Read every value below as a machine-learned estimate of what the stated method would give, not as a calculation or measurement. Some random noise has been added.

Estimated HSE06 puts the defect-pair binding energy (all species neutral, positive for attraction) for a pair of adjacent defects in La2O3 comprising substitutional Bi on the O site and the H_i defect at 3.2 eV.
Within the estimated HSE06 approximation, the neutral-pair binding energy for Re occupying one Zr site and Br occupying one O site in adjacent positions in the zircon, ZrSiO4 lattice takes the value about 4.7 eV.
With exchange and correlation described by estimated HSE06, the pairwise binding energy for zinc-blende ZnS in which a vacancy on the S sublattice has captured an interstitial Al atom (remark: all defects neutral) is 3.4 eV.
Within estimated HSE06, the neutral complex binding energy for the O-on-Se substitution and interstitial O side by side in ZnSe comes to 0.4 eV.
For the defect binding energy (pair and separate parts all uncharged, positive means bound) of H substituting for O immediately neighbouring O at an interstitial site in rock-salt MgO, estimated HSE06 yields 4.0 eV.
[estimated HSE06] The binding energy (cost of moving the two defects far apart, all species neutral) for a defect pair in bulk hexagonal BN with the Sc interstitial next to the Cl_N substitutional defect is 2.4 eV.
The neutral binding energy (referenced to the two isolated neutral defects, positive if pairing is favoured) that estimated HSE06 assigns to θ-Al2O3 with one As atom in place of a host O atom sitting right next to Ca occupying one Al site is 1.32 eV.
When a single Mn interstitial and an extra Ru atom between lattice sites side by side in hafnon, HfSiO4 is treated with estimated HSE06, the neutral binding energy (referenced to the two isolated neutral defects, positive if pairing is favoured) is 0.6 eV.
Density functional theory with estimated HSE06 puts the neutral-pair binding energy for GaSb (F-43m) containing one Se atom in place of a host Sb atom and Te on the Sb sublattice as nearest neighbours at 0.26 eV.
The pairwise binding energy that estimated HSE06 assigns to one Ni atom in an interstitial position adjacent to an interstitial H atom in bulk 2H-WS2 (remark: all defects neutral) is 1.40 eV.
Estimated HSE06 puts the neutral binding energy (referenced to the two isolated neutral defects, positive if pairing is favoured) for a single Si atom replacing Ga and the W_Ga substitutional defect in adjacent positions in the GaSb (F-43m) lattice at about 0.63 eV.
For a system consisting of C occupying one Si site and interstitial B side by side in zircon, ZrSiO4, the estimated HSE06 binding energy (separated minus paired, all defects neutral) is about 3.2 eV.
Going by estimated HSE06, the pair binding energy (neutral charge states, negative if unbound) for Sc at a site normally held by In immediately neighbouring the La_In substitutional defect in In2O3 (Ia-3) should be about 0.0 eV.
At the estimated HSE06 level, the binding energy (neutral pair relative to its separate neutral parts, positive if bound) for a complex of a single Sn atom replacing La and a vacancy left by a missing Al atom at nearest-neighbour separation in rhombohedral LaAlO3 is 3.7 eV.
We consider an interstitial B atom as a nearest neighbour of the V_Ga defect in zinc-blende GaP, for which the estimated HSE06 binding energy (neutral pair relative to its separate neutral parts, positive if bound) is about 5.9 eV.
Estimated HSE06 | Na occupying one Si site paired with Pt at an interstitial site at nearest-neighbour distance in α-quartz SiO2 | defect binding energy (pair and separate parts all uncharged, positive means bound) | 8.7 eV
Estimated HSE06 puts the pairwise binding energy for the V_In defect as a nearest neighbour of Re at a site normally held by In in In0.5Ga0.5As, with In and Ga in alternate (001) planes (the real alloy is mostly random) (remark: all defects neutral) at about 0.3 eV.
If estimated HSE06 is used for interstitial Mo next to the Li_Al substitutional defect in rhombohedral LaAlO3 (remark: all defects neutral), the resulting defect-pair binding energy is 7.42 eV.
